Rough figures, taken from calculations and perturbed at random

We ran approximate r2SCAN on Co_i in charge state +2 in HfO2 (monoclinic, unpaired electrons: 1) (remark: If the spin changes on the way, to 3 unpaired electrons, the barrier in r2SCAN could be as low as 3.10 eV; If the spin changes on the way, to 3 unpaired electrons, the barrier in HSE06 could be as low as 2.89 eV) and found that its hopping barrier for long-range diffusion (along [1 0 1]) is 3.51 eV.
We ran approximate HSE06 on a chlorine atom occupying a carbon site paired with phosphorus at a carbon site in 4H-SiC (remark: at or just beyond a band edge in HSE06) and found that its -1/-2 thermodynamic level (from VBM) is 3.38 eV.